About these data: all values are estimated by a machine-learned model of the named method and are neither calculated nor measured. Some random noise has been added.

We consider the Ni interstitial immediately neighbouring one C atom in an interstitial position in bulk 2H-WS2, for which the surrogate HSE06 neutral-pair binding energy is about 0.04 eV.
With the surrogate HSE06 functional, the neutral binding energy (referenced to the two isolated neutral defects, positive if pairing is favoured) for an extra N atom between lattice sites immediately neighbouring one Ta atom in an interstitial position in GaN (P63mc) works out to 3.6 eV.
Applied to a pair of adjacent defects in Si2N2O comprising Cl at an interstitial site and Al at a site normally held by N (remark: all defects neutral), surrogate HSE06 gives the defect-defect binding energy as 2.9 eV.
The surrogate HSE06 data give the pairing energy (isolated neutral defects minus neutral pair, positive if bound) for a single Pd atom replacing In and Au at an interstitial site side by side in InGaAs2 (P-4m2) as 0.8 eV.
For MgO with a vacancy left by a missing O atom sitting right next to one Hf atom in place of a host Mg atom (remark: all defects neutral), we find the surrogate HSE06 pair binding energy to be 1.1 eV.
If surrogate HSE06 is used for As at a site normally held by Ga as a nearest neighbour of N at an interstitial site in zinc-blende GaSb, the resulting binding energy (drop in energy from two distant neutral defects to one neutral pair) is about 1.0 eV.
Modelling one vanadium atom in place of a host In atom as a nearest neighbour of an extra O atom between lattice sites in InP (F-43m) with surrogate HSE06, one finds that the pair binding energy (neutral charge states, negative if unbound) is 1.9 eV.
Surrogate HSE06 | one Pd atom in an interstitial position and the Li_Ge substitutional defect on neighbouring sites in rutile GeO2 | complex binding energy (sum of the two neutral formation energies minus that of the neutral pair) | 8.1 eV
The surrogate HSE06 functional places the binding energy (drop in energy from two distant neutral defects to one neutral pair) for a complex of La on the Ge sublattice and the Cu_i defect at nearest-neighbour separation in GeO2 (P3121) at 4.65 eV.
For H at a site normally held by O next to a single Bi atom replacing Sn in SnO (remark: all defects neutral), the binding energy at the surrogate HSE06 level of theory is about 0.09 eV.
Result for the Br_N substitutional defect next to an interstitial Al atom in BN (P63/mmc), surrogate HSE06 level, binding energy (neutral pair relative to its separate neutral parts, positive if bound): about 2.4 eV.
Question: For a single C atom replacing N with Bi on the N sublattice as its nearest neighbour in β-Si3N4, what is the binding energy (neutral pair relative to its separate neutral parts, positive if bound) in surrogate HSE06? Answer: about 2.6 eV.
